Surrogate-model predictions

When Cmcm TiSi2(021) on R-3c InF3(10-11) is calculated with ML-estimated r²SCAN+rVV10 (remark: this method failed a lab check: work of separation), the work of separation W_sep is 1.41 J/m². We ran ML-estimated r²SCAN+rVV10 on I4/mmm TaNi2(001) on I4/mcm RbN3(001) (remark: this method failed a lab check: work of separation) and found that its work of separation W_sep is 1.16 J/m². When a film of LiPd (0001) (P-6m2) on MgBr2 (0001) (P-3m1) is calculated with ML-estimated r²SCAN+rVV10 (remark: this method failed a lab check: work of separation), the work of separation W_sep is 0.37 J/m². When a film of Cu2SnTe3 (010) (Imm2) on Cu2ZnSiTe4 (103) (I-42m) is calculated with ML-estimated r²SCAN+rVV10 (remark: this method failed a lab check: work of separation), the work of separation W_sep is 0.33 J/m². We ran ML-estimated r²SCAN+rVV10 on P4/mbm V3B2(110) on Cmcm NiB(111) and found that its work of separation W_sep is 5.06 J/m². When a film of Ta5Si3 (101) (I4/mcm) on PrMg (111) (Pm-3m) is calculated with ML-estimated r²SCAN+rVV10, the work of separation W_sep is 2.92 J/m². We ran ML-estimated r²SCAN+rVV10 on a film of PtCoO2 (0001) (R-3m) on Ru7B3 (10-10) (P63mc) and found that its work of separation W_sep is 5.39 J/m². When a film of YGe (111) (Cmcm) on CuAl2 (101) (I4/mcm) is calculated with ML-estimated r²SCAN+rVV10, the work of separation W_sep is 2.08 J/m². We ran ML-estimated r²SCAN+rVV10 on Immm Li2PdO2(001) on Pnma Bi2S3(100) and found that its work of separation W_sep is 0.42 J/m². We ran ML-estimated r²SCAN+rVV10 on P4/mmm FeNi(101) on F-43m ZnTe(111)B (remark: this method failed a lab check: work of separation) and found that its work of separation W_sep is 1.48 J/m². We ran ML-estimated r²SCAN+rVV10 on a film of Nb3B2 (111) (P4/mbm) on Ni2Ge (101) (Pnma) and found that its work of separation W_sep is 4.25 J/m². We ran ML-estimated r²SCAN+rVV10 on a film of CuGaO2 (01-12) (R-3m) on AgCuS (010) (Cmcm) and found that its work of separation W_sep is 0.43 J/m². We ran ML-estimated r²SCAN+rVV10 on P63/mmc NbSe2(0001) on P4/nmm PbClF(001) (remark: this method failed a lab check: work of separation) and found that its work of separation W_sep is 0.24 J/m². When a film of W2C (010) (Pbcn) on Mo (110) (Im-3m) is calculated with ML-estimated r²SCAN+rVV10, the work of separation W_sep is 5.54 J/m². When a film of TaTe4 (100) (P4/mcc) on V2O5 (001) (P21/m) is calculated with ML-estimated r²SCAN+rVV10 (remark: this method failed a lab check: work of separation), the work of separation W_sep is 0.44 J/m². When a film of NiSi2 (110) (Fm-3m) on PrHg (110) (Pm-3m) is calculated with ML-estimated r²SCAN+rVV10, the work of separation W_sep is 2.5 J/m². We ran ML-estimated r²SCAN+rVV10 on a film of V3B2 (100) (P4/mbm) on Pd4S (110) (P-421c) and found that its work of separation W_sep is 4.55 J/m². We ran ML-estimated r²SCAN+rVV10 on a film of ZnF2 (100) (P42/mnm) on BiO2 (111) (C2/c) and found that its work of separation W_sep is 1.14 J/m². We ran ML-estimated r²SCAN+rVV10 on a film of TaIr3 (110) (Pm-3m) on CaF2 (110) (Fm-3m) (remark: this method failed a lab check: work of separation) and found that its work of separation W_sep is 1.39 J/m². We ran ML-estimated r²SCAN+rVV10 on the MoB (110) (α-MoB structure)/Pt (111) interface (remark: this method has passed no lab check, and failed one on pairs that react) and found that its work of separation W_sep is 4.34 J/m². We ran ML-estimated r²SCAN+rVV10 on a film of CuSe2 (010) (Pnnm) on Ba3SiO5 (112) (I4/mcm) (remark: this method failed a lab check: work of separation) and found that its work of separation W_sep is 0.51 J/m². We ran ML-estimated r²SCAN+rVV10 on a film of V5Si3 (100) (I4/mcm) on LiO (10-12) (P63/mmc) (remark: this method failed a lab check: work of separation) and found that its work of separation W_sep is 6.44 J/m². When a film of Ni (111) (Fm-3m) on Mo2C (010) (Pbcn) is calculated with ML-estimated r²SCAN+rVV10, the work of separation W_sep is 4.39 J/m². We ran ML-estimated r²SCAN+rVV10 on a film of IrO2 (100) (P42/mnm) on BaMg2As2 (0001) (P-3m1) (remark: this method failed a lab check: work of separation) and found that its work of separation W_sep is 1.83 J/m².